Surrogate-model predictions

[ML-estimated DFT-HSE06] wurtzite GaN (P63mc), interstitial Li next to interstitial vanadium (V, which isn't a vacancy) (remark: shallow levels aren't counted): (3+/2+) thermodynamic transition level above the valence band edge = 1.59 eV
[ML-HSE06] zinc-blende AlAs, 1NN complex of Cr at an interstitial site with a single In atom replacing Al: neutral binding energy = 0.13 eV
[surrogate HSE06] zinc-blende SiC, substitutional Cd on the Si sublattice paired with a P atom occupying a Si site: binding energy (positive if they attract) (between neutral defects) = 2.26 eV
[ML-HSE06] monoclinic HfO2 (P21/c), nearest-neighbour pair of Sc on the Hf sublattice and Si substituting for Hf (remark: shallow levels aren't counted): -2/-3 thermodynamic level (from VBM) = 5.25 eV
[estimated HSE06] α-Al2O3, complex of Si substituting for Al and W replacing an Al atom: binding energy (positive if they attract) (Si_Al(+1) + W_Al(+1) → Si_Al–W_Al(+2)) = -0.31 eV
[estimated HSE06] low quartz (SiO2), Cu_i interstitial beside a vacant Si site: binding energy when E_F lies at the conduction band's bottom = 1.54 eV
[surrogate HSE06] ZnTe (F-43m), migration of interstitial In, zinc-blende, charge +3: migration energy = 1.28 eV
[ML-estimated HSE06] hexagonal La2O3, Ni on the La sublattice and C substituting for La side by side: binding energy with pair and constituents neutral = 4.28 eV